## silver (111)/vanadium pentoxide (001) stack
ML-r²SCAN+rVV10 with HSE06 band edges results
n-type barrier height: 0.55 eV